# Output of a DFT surrogate for possibly hypothetical materials (not calculations)

1. Ra3Bi4Rh2O12 (space group C2): ML-r2SCAN+rVV10 elastic shear modulus 29.3 GPa
2. Zn7Si2Sb4Pt7 (space group P-3m1): ML-r2SCAN+rVV10 elastic shear modulus 29.6 GPa